Machine-learning estimates, not calculations

| compound | theory | remark | work of separation [J/m²] |
|---|---|---|---|
| Pt(111) coating on ζ-Fe2N-type W2C(101) | surrogate r2SCAN+rVV10 | this method has passed no lab check, and failed one on pairs that react | 4.49 |
| orthorhombic Zr3AlN(021) with a cubic ScAl3(110) overlayer | surrogate r2SCAN+rVV10 | - | 2.86 |
| P42/mnm MoO2(100) on I4/mcm Nb5Si3(101) | surrogate r2SCAN+rVV10 | - | 2.59 |
| Pm-3m NbRh3(110) on Fd-3m LuIr2(110) | surrogate r2SCAN+rVV10 | - | 5.57 |
| chalcopyrite CuAlTe2(110) with a cubic VN(100) overlayer | surrogate r2SCAN+rVV10 | this method failed a lab check: work of separation | 0.75 |
| P-62m TaN(10-10) on Fm-3m KI(110) | surrogate r2SCAN+rVV10 | this method failed a lab check: work of separation | 0.93 |
| Fm-3m Au(111) on P63/m Sr3GaN3(0001) | surrogate r2SCAN+rVV10 | this method failed a lab check: work of separation | 1.37 |
| bcc Cs(110) with a hexagonal Nb4AlC3(0001) overlayer | surrogate r2SCAN+rVV10 | - | 0.87 |